Formula; Symmetry; Case; Method; Formation energy E_f [eV]
Ba2CaMoO6; Fm-3m, #225; neutral missing barium atom, Ba-rich; ML-DFT (r2SCAN); 9.2
Ba6Ge2O19W3; P-1, #2; neutral missing oxygen atom, O-rich; ML-DFT (r2SCAN); 3.4
K4Ru2OBr10; I4/mmm; neutral O vacancy, O-rich; ML-DFT (r2SCAN); 4.0
Cs4HfTe4; I-42m, #121; neutral missing tellurium atom, Te-rich; ML-DFT (r2SCAN); 4.0
HgO12Ru4V3; R3, #146; neutral missing oxygen atom, O-rich; ML-DFT (r2SCAN); 3.7
C2FeSc2; C2/m, #12; neutral missing carbon atom, C-rich; ML-DFT (r2SCAN); 1.3
GeNiRu; Pnma, #62; neutral missing nickel atom, Ni-rich; ML-DFT (r2SCAN); 0.7
CrVO4; P2/c; neutral O vacancy, O-rich; ML-DFT (r2SCAN); 3.6
Ir3La; Pbcm, #57; neutral missing iridium atom, Ir-rich; ML-DFT (r2SCAN); 0.6
Al2Fe3Ge; P63/mmc, #194; neutral missing aluminum atom, Al-rich; ML-DFT (r2SCAN); 2.3
As2Co2K2NiSe2; Cmcm, #63; neutral missing selenium atom, Se-rich; ML-DFT (r2SCAN); 2.9
GaPdScZn; F-43m, #216; neutral missing palladium atom, Pd-rich; ML-DFT (r2SCAN); 1.5